Estimates, from a fitted model

compound | ML-estimated volume per atom [Å³/atom]
Ag3AlO4, 12.89
Rb2K2Pr4Ta2O13, 16.71
HC4BrCl2O2, 16.64
monoclinic Ca5Si2C2S13 (No. 14), 21.7
Lu2Zn(SO4)2(TeO3)2, 13.55
CrMnCoGe, 12.10
B2ClO6Pb2Y, 14.81
KGd(SO4)2, 13.14